These calculated values have been blurred a little, so none is exact

| crystal | symmetry | case | functional | remark | result |
|---|---|---|---|---|---|
| SiC | P63mc | Ga migration by the interstitial mechanism, 4H, charge +1 | approximate r2SCAN | - | energy barrier for diffusion (excluding formation) (within the (0 0 1) plane) 1.67 eV |
| monoclinic HfO2 | P21/c | niobium at a hafnium site paired with a N_i interstitial | approximate HSE06 | Nb_Hf–N_i can rearrange into a lower defect; N_i can rearrange into a lower defect | binding energy for E_F pinned at mid-gap 1.02 eV |
| alpha-quartz SiO2 | P3221 | empty Si lattice site next to Sn on the Si sublattice | approximate HSE06 | Sn_Si–v_Si(-1) can rearrange into a lower defect; Sn_Si–v_Si(-2) can rearrange into a lower defect; Sn_Si–v_Si(-2) may not be converged; Sn_Si–v_Si can rearrange into a lower defect | (-1/-2) level measured from the valence band maximum 4.69 eV |
| monoclinic ZrO2 | - | first-neighbour pair formed by Ca substituting for Zr and the O monovacancy | approximate HSE06 | - | ε(-1/-2) above the valence band maximum 5.23 eV |